A machine-learned model estimated all of the following values to approximate the stated functional; they are not calculations or measurements. Some random noise has been added.

Here the pair binding energy for a pair of adjacent defects in SiGe comprising the Cr-on-Ge substitution and a single Co atom replacing Ge (remark: all defects neutral) is given by ML-HSE06 as about 0.22 eV.
ML-HSE06 | Fe occupying one Ge site adjacent to Se on the Ge sublattice in Ge | pair binding strength (energy by which the neutral pair lies below its separate neutral constituents) | 1.86 eV
The ML-r2SCAN+rVV10 relaxed work of adhesion for CuAu(101) on Zr-ended ZrB2(0001) (aluminium diboride structure) with F at 3.8 atoms per nm² trapped beneath the film (remark: this method has passed no lab check, and failed one on pairs that react) is about 2.22 J/m2.
Modelling one N atom in place of a host Si atom in the interfacial region of Cd/SiGe(110) (remark: an idealized interface) with ML-r2SCAN, one finds that the energy of segregation (dopant at the optimal interface site minus dopant in the semiconductor) is -1.5 eV.
The binding energy (neutral pair relative to its separate neutral parts, positive if bound) obtained with ML-HSE06 for the Mg_Ge substitutional defect and an interstitial Pd atom side by side in SiGe is 2.0 eV.
At the ML-HSE06 level, the pair stabilization energy (energy saved by combining two neutral defects into a neutral complex) for the nearest-neighbour configuration of one Mo atom in an interstitial position and the F_Ge substitutional defect in Ge (Fd-3m) is about 2.6 eV.
The ML-r2SCAN functional places the work of separation for the V(110)/rhombohedral perovskite-type LaAlO3(11-20) interface with Ti at 0.58 monolayer coverage (remark: not checked against measurements) at 2.0 J/m2.
The neutral binding energy (referenced to the two isolated neutral defects, positive if pairing is favoured) obtained with ML-HSE06 for one Mn atom adsorbed on the sheet in the first coordination shell of an adsorbed Pt atom in monolayer MoTe2 is 0.9 eV.
In the ML-r2SCAN+rVV10 description of an interface holding 8.4e14 atoms/cm² of B between Nb(110) and Ta2C(0001) (anti-CdI2 structure) (remark: this method has passed no lab check, and failed one on pairs that react), the work of separation after relaxation is 6.3 J/m².
With ML-r2SCAN+rVV10, the work of separation (relaxed separated slabs minus the joined interface, per unit area, with the impurity on its preferred side) for the Cu(111)/tugarinovite-type MoO2(100) interface after the addition of Cl at a coverage of 0.40 ML (remark: this method has passed no lab check, and failed one on pairs that react) is 1.0 J/m2.
ML-HSE06 puts the pair stabilization energy (energy saved by combining two neutral defects into a neutral complex) for a defect pair in germanium with a substitutional La atom next to substitutional Re on the Ge site at 1.57 eV.
If you need the incremental binding energy (separate cluster and interstitial minus the combined complex, all neutral) for a complex of one vacancy and three As on adjoining lattice sites in germanium after capturing the S_i defect, ML-HSE06 gives about 1.34 eV.
